Values estimated by a neural network for materials that may not exist (not simulated directly):

hexagonal LaZn5(10-10) deposited on orthorhombic Sr2Nb2O7(010) by ML-r2SCAN+rVV10 with HSE06 band edges (remark: this method failed a lab check) -> electron injection barrier 0.0 eV
NbON (No. 14) by ML-r²SCAN (remark: without LO-TO splitting) -> highest phonon wavenumber at q = 0 (without LO–TO splitting) 818 cm-1
amorphous BN:H (54 at.% B, 18 at.% N and 28 at.% H, 1.387 g/cm3) by ML-r2SCAN+rVV10 (remark: a learned potential made the glass) -> formation energy -0.3 eV per atom
(11-23) CaAu3S3 surface (No. 148) by ML-r²SCAN -> surface energy σ 0.3 J m⁻²
La5BiPt3Se6 (No. 6) by ML-HSE06 -> estimated E_g 0.6 eV
Ca5Sr7Al16P2Si2O48 (No. 1) by ML-r2SCAN+U -> m_h 13 m_0
Sr2Au6Ga3 (No. 167), neutral Ga vacancy, under gallium-rich conditions by ML-r²SCAN -> E_f 1.1 eV
interface between Ba3Sb and a-SiO2 by ML-r²SCAN (remark: a learned potential made the glass; this method failed a lab check) -> effective metal work function 2.8 eV
In0.375Ga0.625As0.3125P0.6875–Ga0.5625In0.4375P heterointerface, (110) orientation, at the in-plane lattice constant of Ge by ML-HSE06+SOC (remark: this method failed a lab check) -> band offset CBM(In0.4375Ga0.5625P) − CBM(In0.375Ga0.625As0.3125P0.6875) 0.1 eV
(111) chalcopyrite BeGeP2 surface, from the bulk band edges by ML-HSE06 -> VBM depth below vacuum 5.6 eV
hexagonal PtSn(10-10) deposited on hexagonal AlN(11-20), fit 2 by ML-r2SCAN+rVV10 with HSE06 band edges (remark: this method failed a lab check) -> electron injection barrier 2.9 eV
GaP–Al0.0625Ga0.9375P0.875Sb0.125 heterointerface, (110) orientation, at the in-plane lattice constant of GaP by ML-HSE06+SOC (remark: this method failed a lab check) -> band offset CBM(Al0.0625Ga0.9375P0.875Sb0.125) − CBM(GaP) -0.2 eV
ZrGe/ZnTe(001) by ML-r2SCAN with HSE06 band edges (remark: this method failed a lab check) -> electron injection barrier 1.1 eV
NaZn13-type BaCu13, neutral Cu vacancy, under copper-rich conditions by ML-r²SCAN -> E_f 0.8 eV
AgPt2S3 (No. 131), neutral S vacancy, under sulfur-rich conditions by ML-r2SCAN+rVV10 -> E_f 2.4 eV
Ge–Si0.46875Ge0.40625Sn0.125 heterointerface, (001) orientation, at the in-plane lattice constant of InP by ML-HSE06+SOC (remark: this method failed a lab check) -> band offset VBM(Ge) − VBM(Si0.46875Ge0.40625Sn0.125) 0.3 eV
Li2Ti2V4O9 (No. 123) by ML-HSE06, on the structure from r2SCAN+U -> ε_∞ 6.1
Ga0.875Al0.125Sb–Ga0.5In0.5As heterointerface, (001) orientation, at the in-plane lattice constant of GaSb by ML-HSE06+SOC (remark: this method failed a lab check) -> band offset CBM(In0.5Ga0.5As) − CBM(Al0.125Ga0.875Sb) -0.9 eV
ML ZrNCl supported on Td-WTe2 by ML-r2SCAN+rVV10 with HSE06 band edges (remark: this method failed a lab check) -> electron injection barrier 0.2 eV
Ba3IrO6 (No. 148) by ML-r²SCAN -> m_h 7 m_0
interface between crystalline Al3ZrN4 and a-HfO2, with 4.5 interfacial O atoms per nm² by ML-r²SCAN (remark: a learned potential made the glass; this method failed a lab check) -> effective metal work function 3.9 eV
SnPSe3 (No. 1) by ML-r2SCAN+rVV10 -> E_f -0.3 eV per atom
ScRu2 (No. 63) by ML-r²SCAN -> estimated E_g 0.0 eV
amorphous Ge53Hf25Mo22 oxide by ML-r2SCAN with HSE06's shift (remark: a learned potential made the glass; this method failed a lab check) -> estimated Tauc band gap 4.2 eV
Sr2La2O5 (No. 123) by ML-r²SCAN -> CBM effective mass 0.6 m_0
ScNi on O-terminated diamond(001) by ML-r2SCAN with HSE06 band edges (remark: this method failed a lab check) -> electron injection barrier 3.6 eV
Ba3Au2P4 (C2/m) by ML-r2SCAN+rVV10 -> plasma energy 2.5 eV
ErSc(BO3)2 (No. 148) by ML-r²SCAN (remark: without LO-TO splitting) -> highest phonon wavenumber at q = 0 (without LO–TO splitting) 1232 cm-1
Ag3Au2Zn (No. 65) by ML-r²SCAN -> estimated E_g 0.0 eV
Ba6ThBe4Ni3N10 (I4/mmm) by ML-r²SCAN -> r2SCAN-BTE orientationally averaged lattice thermal conductivity at room temperature in the isotopically pure limit 4 W/m-K
amorphous Si–Al–La–O–N (26.8 at.% Si, 8.9 at.% Al, 3.1 at.% La, 39.7 at.% O and 21.4 at.% N) by ML-r²SCAN (remark: a learned potential made the glass) -> formation energy -2.3 eV per atom
YTe/SiGe(100) by ML-r2SCAN with HSE06 band edges (remark: this method failed a lab check) -> electron injection barrier 0.5 eV